ML-r2SCAN+rVV10 gives NaHf3O8 [C2/m, monoclinic] a Young's modulus of 119 GPa. ML-r2SCAN+U predicts that TaP2O7 [C2/c] has a Young's modulus of 97 GPa. ML-r²SCAN predicts that TaCoBi2O7 [P4/mmm, tetragonal] has a Young's modulus of 200 GPa. ML-r²SCAN gives HfNbONS2 [P21, monoclinic] a Young's modulus of 179 GPa.